# Neural-network predictions for known or invented materials

formula & space group & system & theory & remark & result \\
\hline
CsGaS2 & C2/c & - & ML-DFT (r2SCAN) & without LO-TO splitting & highest zone-center phonon 391 cm-1 \\
Be3Mo4N8Zn & Cm & neutral Zn vacancy, Zn-rich & ML-DFT (r2SCAN) & - & formation energy 0.86 eV \\
Fm-3m Cs2PbCl6(110) on Fm-3m NdN(100) & - & - & ML-r2SCAN+rVV10 & this method failed a lab check & work of separation 0.82 J/m² \\
Cl6CsNp & R-3m & - & ML-r2SCAN+rVV10 & - & hole mass 11.0 m_e \\
CaLa3W & Pmmm & - & ML-DFT (r2SCAN) & - & formation energy 0.15 eV/atom \\
amorphous Bi2O3–ZnO (69.5 mol% Bi2O3, 30.5 mol% ZnO) & - & - & ML-DFT (r2SCAN) & a learned potential made the glass & static dielectric constant 23.9 \\
Ge2O6Zr & C2/c & - & ML-DFT (r2SCAN) & - & static dielectric constant 9.5 \\
CoCs4O6Ti & C2/m & - & ML-hybrid DFT (HSE06) & - & electronic permittivity 3.31 \\
amorphous B40Y30Al22Ti8 oxide & - & - & ML-r2SCAN+rVV10 & a learned potential made the glass & Young's modulus 92 GPa \\
Na2AgCuF8 & P-1 & - & ML-DFT (r2SCAN) & - & electronic permittivity 2.91 \\
HfMg2O4 & C2/m & Al at the Mg position & ML-r2SCAN with HSE06 band edges & further charges may be stable & transition level above valence band (+1/0) 4.99 eV \\
Be5Au on In2AsP(001) & - & - & ML-DFT (r2SCAN) & - & interface energy 0.75 J/m² \\
(10-11)-oriented NaNdSe2 surface & R-3m & - & ML-DFT (r2SCAN) & - & surface energy 0.57 J/m2 \\
(310)-oriented Ge2Sc2Zn surface & P4/mbm & - & ML-DFT (r2SCAN) & - & surface energy 1.25 J/m2 \\
AlAsP (43.75% P)/GaAsP (81.25% P) heterostructure grown on AlAs(001) & - & - & ML-HSE06+SOC & this method failed a lab check & hole barrier from the first layer into the second -0.50 eV \\
CaAlSi & I41md & - & ML-DFT (r2SCAN) & - & plasma frequency 3.77 eV \\